ML estimates (not simulated directly):

At the ML-HSE06 + spin-orbit coupling level, the In₀.₆₈₇₅Al₀.₃₁₂₅As₀.₆₈₇₅P₀.₃₁₂₅/InₓAl₁₋ₓAs (x = 0.8125) heterojunction on InP(110) (remark: this method failed a lab check) shows a valence band offset ΔEv (positive if lower in In₀.₈₁₂₅Al₀.₁₈₇₅As) of -0.28 eV.

At the ML-HSE06 + spin-orbit coupling level, the InAs/In₀.₁₂₅Ga₀.₈₇₅As₀.₁₂₅Sb₀.₈₇₅ heterojunction on AlAs₀.₄₃₇₅Sb₀.₅₆₂₅(001) (remark: this method failed a lab check) shows a valence band offset ΔEv (positive if lower in In₀.₁₂₅Ga₀.₈₇₅As₀.₁₂₅Sb₀.₈₇₅) of -0.63 eV.